A fitted model's guesses (not simulated directly).

| Formula | Method | d_min (film–substrate) [Å] |
|---|---|---|
| P4/nmm ZrS(001) on I4/mmm Ba2SnO4(001) | ML-r2SCAN+rVV10 | 2.51 |
| orthorhombic GeS (100) deposited on rhombohedral InF3 (0001) | ML-r2SCAN+rVV10 | 2.13 |
| body-centered cubic Ta (100) deposited on LiSr (01-12) (R-3m) | ML-r2SCAN+rVV10 | 3.03 |
| F-43m GaAs(110) on Pbcn W2C(111) | ML-r2SCAN+rVV10 | 2.21 |
| hexagonal WN (0001) deposited on anti-K2NiF4-type Ca4Bi2O (001), coincidence cell 2 | ML-r2SCAN+rVV10 | 2.79 |
| tetragonal LaOBr (001) deposited on tetragonal CdAs2 (110) | ML-r2SCAN+rVV10 | 2.94 |
| trigonal Ho2O2Se (0001) deposited on orthorhombic SrSnO3 (010) | ML-r2SCAN+rVV10 | 2.09 |
| face-centered cubic Pt (100) deposited on cubic CaO (100) | ML-r2SCAN+rVV10 | 2.19 |
| antifluorite Rh2P (111) deposited on rhombohedral RbLuS2 (0001) | ML-r2SCAN+rVV10 | 3.49 |
| monoclinic Ta2O5 (110) deposited on rhombohedral KLaTe2 (10-14) | ML-r2SCAN+rVV10 | 2.37 |
| tetragonal Ba2ZnN2 (001) deposited on cubic LaMg (111) | ML-r2SCAN+rVV10 | 2.20 |
| Fd-3m ScNi2(100) on P63/mmc GaS(0001) | ML-r2SCAN+rVV10 | 2.13 |
| tetragonal Mo5Ge3 (100) deposited on hexagonal NdGa2 (0001) | ML-r2SCAN+rVV10 | 2.73 |
| tetragonal CuAl2 (211) deposited on cubic InP (110) | ML-r2SCAN+rVV10 | 2.31 |
| tetragonal InGaP2 (112) [zincblende (110)] deposited on trigonal TiTe2 (0001) | ML-r2SCAN+rVV10 | 3.29 |
| hexagonal ZrB2 (10-11) deposited on kesterite-type Cu2ZnSnS4 (100) | ML-r2SCAN+rVV10 | 1.86 |
| orthorhombic MgSiN2 (100) deposited on cubic GaAs (100), coincidence cell 4 | ML-r2SCAN+rVV10 | 1.90 |
| α-Ga (111) deposited on double perovskite Ca3WO6 (10-1) | ML-r2SCAN+rVV10 | 1.90 |
| half-Heusler ZrCoBi (100) deposited on monoclinic Ta2Te3 (20-1), coincidence cell 2 | ML-r2SCAN+rVV10 | 2.47 |
| cubic MgAg (100) deposited on cubic Si (110), coincidence cell 4 | ML-r2SCAN+rVV10 | 2.49 |
| hexagonal CdS (11-20) deposited on hexagonal ZnO (0001)A | ML-r2SCAN+rVV10 | 2.17 |
| hexagonal ZrB2 (10-11) deposited on orthorhombic PbCl2 (001) | ML-r2SCAN+rVV10 | 2.31 |
| monoclinic V2O5 (001) deposited on cubic AlAs (110) | ML-r2SCAN+rVV10 | 1.69 |
| rhombohedral Ga7Te10 (01-12) deposited on tetragonal Ba2Nb5O9 (001) | ML-r2SCAN+rVV10 | 2.32 |
| α-Ti3SiC2 (0001) deposited on tetragonal MoSi2 (001) | ML-r2SCAN+rVV10 | 2.48 |
| antifluorite Be2C (111) deposited on fcc Cu (111), coincidence cell 3 | ML-r2SCAN+rVV10 | 2.14 |
| monoclinic ZrO2 (110) deposited on AlTe3 (101) (P2_1/m) | ML-r2SCAN+rVV10 | 1.85 |
| B1 LiH (100) deposited on hexagonal Na3Sb (0001) | ML-r2SCAN+rVV10 | 2.28 |
| Pnnm Ti2Se(100) on P-3m1 Ti2O(0001) | ML-r2SCAN+rVV10 | 2.47 |
| Fm-3m Cs2ZrCl6(111) on Fd-3m La2Zr2O7(110) | ML-r2SCAN+rVV10 | 3.01 |
| cubic K2Se (110) deposited on cubic BaSe (100) | ML-r2SCAN+rVV10 | 3.20 |
| cubic Ca (111) deposited on tetragonal MnF2 (100) | ML-r2SCAN+rVV10 | 2.19 |